Surrogate-model predictions

According to surrogate r2SCAN+rVV10, tetragonal W2B (101)/hexagonal TaB2 (0001) has a work of separation of 5.8 J/m². According to surrogate r2SCAN+rVV10, hcp Os (0001)/fluorite CaF2 (111) (remark: this method failed a lab check: work of separation) has a work of separation of 0.57 J/m². At the surrogate r2SCAN+rVV10 level, Fm-3m NdSb(100) on Fm-3m BaO(100) (remark: this method failed a lab check: work of separation) shows a work of separation of 0.57 J/m². According to surrogate r2SCAN+rVV10, P4/mbm Nb3B2(111) on Pnma Ni2Ge(101) has a work of separation of 4.25 J/m².